Learned estimates of DFT results for possibly hypothetical materials.

compound & space group & case & method & formation energy before relaxation [eV] \\
\hline
AuRh & Pm-3m, no. 221 & neutral vacant Rh site, Rh-rich & ML-r2SCAN & 0.69 \\